an ML model of the study of adsorption in HSE06+D4 (starting from r2SCAN's structures) gives the Ca3Pd4Ga4 (111) surface (I-43m) an E_ads(O) from HSE06+D4 of -1.4 eV.
ML-RPBE gives the Y2Co3Si5 (110) surface (C2/c) a RPBE adsorption energy of H of -0.5 eV.
an ML model of the study of adsorption in HSE06 (starting from r2SCAN's structures) predicts that the Zr3Ge2N2 (0001) surface (R-3m) has a H adsorption energy (HSE06) of -0.2 eV.
an ML model of the study of adsorption in HSE06 (starting from r2SCAN+rVV10's structures) predicts that the V3Te2Se2 (31-2) surface (C2/m) has a S adsorption energy (HSE06) of 0.0 eV.
an ML model of the study of adsorption in HSE06 (starting from r2SCAN+rVV10's structures) predicts that the (031) surface of BaMnSc2S5 (Pnnm) has an energy of adsorption of CO from the Heyd–Scuseria–Ernzerhof (HSE06) functional of -0.5 eV.
ML-RPBE predicts that the (10-1) surface of Na4RuIr3P4 (Pm) has a RPBE adsorption energy of S of -1.4 eV.
an ML model of the study of adsorption in HSE06+D4 (starting from r2SCAN's structures) gives the Ba3BiAs (011) surface (P21/c) an E_ads(O) from HSE06+D4 of -0.7 eV.
an ML model of the study of adsorption in HSE06+D4 (starting from r2SCAN's structures) predicts that the BaAg3In (101) surface (I4mm) has an E_ads(H) from HSE06+D4 of -0.2 eV.
ML-RPBE predicts that the La2YNi2 (221) surface (P4/mbm) has a ΔE_ads(OH) at the RPBE level of -2.1 eV.
ML-r²SCAN gives the InPd3 (0001) surface (P63/mmc) a ΔE_ads(H2O) at the r²SCAN level of -0.4 eV.
ML-r²SCAN gives the Zr2PdAl3 (10-10) surface (P63/mmc) an E_ads(S) from r2SCAN of -3.4 eV.
ML-BEEF-vdW, on RPBE's structures gives the full-Heusler Fe2VAl (110) surface a ΔE_ads of H* (DFT, BEEF-vdW) of -0.8 eV.
ML-RPBE gives the Sn2B (100) surface (I4/mcm) a RPBE adsorption energy of C of 3.6 eV.
ML-BEEF-vdW, on RPBE's structures predicts that the Hf3As4Sb2 (201) surface (C2) has a ΔE_ads of H* (DFT, BEEF-vdW) of -0.2 eV.
ML-r²SCAN predicts that the NbCoRhCu (110) surface (F-43m) has a ΔE_ads(OOH) at the r²SCAN level of 2.1 eV.
an ML model of the study of adsorption in HSE06 (starting from r2SCAN+rVV10's structures) gives the (0001) surface of La3Pd7B2 (R-3m) a H adsorption energy (HSE06) of -0.7 eV.
an ML model of the study of adsorption in HSE06+D4 (starting from r2SCAN's structures) predicts that the Ge4Mo2PtO16 (102) surface (I-42m) has an E_ads(N) from HSE06+D4 of 1.5 eV.
ML-RPBE gives the N3In (001) surface (I-42d) a ΔE_ads(CH3) at the RPBE level of 1.0 eV.
an ML model of the study of adsorption in HSE06 (starting from r2SCAN+rVV10's structures) predicts that the Ag4Zr4Nb2Mo6In2C9 (001) surface (C2/m) has an O adsorption energy (HSE06) of 1.5 eV.
ML-RPBE predicts that the Zr2InN MAX phase (0001) surface has a ΔE_ads(CO) at the RPBE level of -2.6 eV.
ML-r²SCAN predicts that the RuGa2 (100) surface (P4/mmm) has an E_ads(F) from r2SCAN of -0.8 eV.
ML-RPBE predicts that the AgTeSe2 (112) surface (I4mm) has a RPBE adsorption energy of N of 2.0 eV.
an ML model of the study of adsorption in HSE06+D4 (starting from r2SCAN+rVV10's structures) predicts that the MgAl2GeSb4 (102) surface (I-42m) has an E_ads(O) from HSE06+D4 of -0.4 eV.
ML-RPBE gives the Hf15MoC16 (110) surface (Im-3m) a RPBE adsorption energy of N of -1.0 eV.
an ML model of the study of adsorption in HSE06 (starting from r2SCAN's structures) predicts that the (631) surface of LaYSi (I4/mmm) has an O adsorption energy (HSE06) of -3.3 eV.
an ML model of the study of adsorption in HSE06+D4 (starting from r2SCAN's structures) gives the RbPd4Se2 (010) surface (Cmmm) an E_ads(S) from HSE06+D4 of -0.4 eV.
ML-r²SCAN gives the (10-10) surface of Nb2MnCo3 (P63/mmc) an E_ads(F) from r2SCAN of -2.2 eV.
ML-r²SCAN predicts that the Th2V (20-1) surface (C2/m) has an E_ads(F) from r2SCAN of -2.7 eV.
ML-r²SCAN predicts that the Tl2W2O7 (001) surface (P21/c) has an E_ads(H) from r2SCAN of 0.6 eV.
ML-r²SCAN gives the Ru3Ir (010) surface (Pmmn) a ΔE_ads(H2O) at the r²SCAN level of -0.6 eV.
ML-RPBE gives the CaNi2As2 (001) surface (P4/nmm) a RPBE adsorption energy of N of 0.6 eV.
an ML model of the study of adsorption in HSE06 (starting from r2SCAN+rVV10's structures) gives the Cs5K5Bi2As2I2 (11-21) surface (P-3) an energy of adsorption of CO from the Heyd–Scuseria–Ernzerhof (HSE06) functional of -0.4 eV.